Learned estimates of DFT results for real and hypothetical materials:

Formula  Symmetry  Case  Method  ΔE<sub>f</sub> [eV]
Ni<sub>8</sub>GaB<sub>2</sub>  C2/m  neutral v<sub>B</sub> center, B-rich conditions  ML-DFT (r2SCAN)  1.56
SrAu<sub>2</sub>Zn<sub>4</sub>  P4<sub>2</sub>/mnm  neutral v<sub>Zn</sub> center, Zn-rich conditions  ML-DFT (r2SCAN)  0.80
Sr<sub>2</sub>NbMoO<sub>6</sub>  Fm-3m  neutral v<sub>Sr</sub> center, Sr-rich conditions  ML-r2SCAN+U  4.65
Hf<sub>4</sub>La<sub>4</sub>InSn<sub>3</sub>  P-43m  neutral v<sub>Hf</sub> center, Hf-rich conditions  ML-DFT (r2SCAN)  0.66
Rb<sub>4</sub>HfZr<sub>2</sub>TaO<sub>12</sub>  P4/mmm  neutral v<sub>O</sub> center, O-rich conditions  ML-DFT (r2SCAN)  -0.20
Ho<sub>5</sub>Pd<sub>2</sub>Te<sub>2</sub>  Cmcm  neutral v<sub>Pd</sub> center, Pd-rich conditions  ML-DFT (r2SCAN)  2.68
SrAu<sub>2</sub>SeS<sub>3</sub>O<sub>16</sub>  C2/c  neutral v<sub>S</sub> center, S-rich conditions  ML-DFT (r2SCAN)  8.17
ZrPt  P4/mmm  neutral v<sub>Pt</sub> center, Pt-rich conditions  ML-DFT (r2SCAN)  2.89